Values estimated by a neural network for possibly hypothetical materials (not simulated directly):

When a (110) slab of CuIn₂Ge₂N₅ (space group I4mm) is calculated with ML-r2SCAN, the surface energy is 1.22 J m-2. When a (100) slab of Ga₄Sb₃RuO₁₂ (space group Cmm2) is calculated with ML-r2SCAN, the surface energy is 0.66 J m-2. When a (101̄4) slab of PbSnF₆ (space group R3̄) is calculated with ML-r2SCAN+rVV10, the surface energy is 0.38 J m-2. When a (401) slab of Mg₁₅S₄Se₁₁ (space group P2₁) is calculated with ML-r2SCAN, the surface energy is 0.52 J m-2.